RuAl(100)/BeS(100)
functional: ML-r²SCAN+rVV10 with HSE06 band edges
remark: this method failed a lab check
electron injection barrier: 1.83 eV